ML estimates for real and hypothetical materials:

We ran ML-r²SCAN+rVV10 on amorphous S70B30 oxide (remark: a learned potential made the glass) and found that its Young's modulus is 42.0 GPa. When glassy 71SiO$_2$–29HfO$_2$ (mol%) is calculated with ML-r²SCAN+rVV10 (remark: a learned potential made the glass), the Young's modulus is 73 GPa. We ran ML-r²SCAN+rVV10 on glassy 61B$_2$O$_3$–32Al$_2$O$_3$–7Nb$_2$O$_5$ (mol%) (remark: a learned potential made the glass) and found that its Young's modulus is 61 GPa. When amorphous Ta70Zr14Ni10Si6 is calculated with ML-DFT-r2SCAN (remark: a learned potential made the glass; the modulus is about 15% above a fully relaxed glass's), the Young's modulus is 130 GPa. When amorphous Ta75Hf23Al2 oxide is calculated with ML-r²SCAN+rVV10 (remark: a learned potential made the glass), the Young's modulus is 101 GPa. We ran ML-DFT-r2SCAN on amorphous Ni66Ti34 (remark: a learned potential made the glass; the modulus is about 15% above a fully relaxed glass's) and found that its Young's modulus is 123 GPa. We ran ML-r²SCAN+rVV10 on amorphous Al64Bi36 oxide (remark: a learned potential made the glass) and found that its Young's modulus is 91 GPa. We ran ML-DFT-r2SCAN on amorphous Ni72N10Ti12Ga6 (remark: a learned potential made the glass; the modulus is about 15% above a fully relaxed glass's) and found that its Young's modulus is 125 GPa.